Machine-learning estimates, not calculations

| crystal | space group | case | theory | remark | result |
|---|---|---|---|---|---|
| diamond cubic Si | - | oxygen interstitial beside a Cu_i interstitial | estimated HSE06 | - | binding energy associated with Cu_i(+1) + O_i(0) → Cu_i–O_i(+1) 0.28 eV |
| zircon-type ZrSiO4 | - | Mg on Si's site next to Sc on Zr's site | ML-predicted HSE06 | shallow levels aren't counted | 0/-1 level relative to the VBM 1.04 eV |
| WS2 | P63/mmc | palladium migration by the interstitial mechanism, bulk 2H, charge +1 | estimated r2SCAN | - | migration enthalpy 0.97 eV |
| In2O3 | Ia-3 | W(In) diffusing via V(In) in charge state 0, bixbyite | ML-HSE06 | - | long-range migration barrier 3.35 eV |
| zinc-blende ZnTe | - | mobile interstitial Pd [0] | ML-r2SCAN | - | activation energy for migration 0.39 eV |
| monoclinic HfO2 | - | Mn at a Hf site next to a N atom occupying an O site | estimated HSE06 | - | binding energy (positive if they attract) (Fermi level at the conduction band's bottom) -0.92 eV |
| α-Al2O3 | R-3c | K on Al's site next to interstitial Fe | ML-HSE06 | - | neutral binding energy 7.06 eV |
| HfZrO4 | Pc | substitutional Mg on the Hf site and a vacant Hf site side by side, an ordered alloy | ML-HSE06 | shallow levels aren't counted | transition level above valence band (-1/-2) 1.54 eV |
| periclase (MgO) | - | calcium in place of one magnesium atom paired with an extra, interstitial manganese atom | estimated HSE06 | - | pair binding energy (Ca_Mg(0) + Mn_i(+1) → Ca_Mg–Mn_i(+1)) 0.15 eV |
| 4H-SiC | - | vacancy of Si next to interstitial Fe | surrogate HSE06 | - | pair binding energy (v_Si(-1) + Fe_i(+1) → v_Si–Fe_i(0)) 3.58 eV |
| germanium | - | iron interstitial beside a Cu_Ge substitution | ML-HSE06 | - | binding energy (positive if they attract) (between neutral defects) 1.46 eV |
| monoclinic ZrO2 | - | V_O-Fe_i pair | ML-predicted HSE06 | shallow levels aren't counted | (0/-1) level measured from the valence band maximum 4.78 eV |